ML-r²SCAN+rVV10 gives a-Ge53S20Sb27 (remark: a learned potential made the glass) a dens. of 5.0 g/cm3. ML-r²SCAN+rVV10 predicts that the Cu(111)/ZrSe2 monolayer contact has an unrelaxed work of separation W_sep of 1.0 J/m². ML-r2SCAN meta-GGA predicts that paired Mn-on-Hf and Hf-on-Mn antisites in HfMnP (#62) (charge: 0) has an energy cost of swapping two nearby atoms of 2.7 eV. ML-r2SCAN meta-GGA predicts that Fe2Rh5Ge (#123) has a plasma energy of 3.7 eV. ML-r2SCAN meta-GGA gives Y3Sc7Ge4 (C2/m) a heat of formation of -0.6 eV per atom. an ML model of a dielectric-dependent hybrid + SOC predicts that the interface of PbZrxHf1−xO3 (x = 0.25) with SrSnO3, coherently strained to (001)-oriented CaHf0.25Sn0.75O3 (remark: this method failed a lab check) has a valence band offset ΔEv (positive if lower in SrSnO3) of 1.5 eV. ML-r2SCAN meta-GGA predicts that Ag2FeBSe4 (#82) (remark: without LO-TO splitting) has a highest-frequency Γ mode without LO–TO splitting of 535 cm^-1. ML-r²SCAN+rVV10 gives H33C17N4ClO4 (#4) (remark: without LO-TO splitting) a highest-frequency Γ mode without LO–TO splitting of 3514 cm^-1. ML-r2SCAN meta-GGA gives Ni64Zr36 metallic glass (remark: a learned potential made the glass) a dens. of 8.0 g/cm3. ML-r2SCAN meta-GGA gives Al3InGa8P12 (#44) an elastic shear modulus of 53 GPa. ML-r2SCAN meta-GGA gives NaSrBe2(BO3)2F (#9) an effective mass of electrons of 0.6 m₀. ML-RPBE predicts that the (110) NiGa surface (#221) has a RPBE ΔE_ads(*H) of 0.0 eV.